Estimated by a model fitted to DFT

InGaZnO4 [P2/m], nearest-neighbor pair of an O interstitial and Fe on the In site, an ordered alloy by ML-HSE06 (remark: shallow levels aren't counted) => transition level below conduction band (0/-1) 0.51 eV
rhombohedral LaAlO3 [R-3c], complex of Mg in place of one Al atom and W replacing an Al atom by estimated HSE06 (remark: shallow levels aren't counted) => +2/+1 thermodynamic level below the CBM 2.32 eV
2H-WS2 [P63/mmc], single Ba atom replacing W paired with the F_S substitutional defect at nearest-neighbour distance by ML-HSE06 (remark: shallow levels aren't counted) => transition level below conduction band (0/-1) 1.08 eV
3C-SiC, nearest-neighbour configuration of Bi at a site normally held by C and the N-on-C substitution by estimated HSE06 (remark: shallow levels aren't counted) => CBM-referenced depth of ε(+1/0) 0.17 eV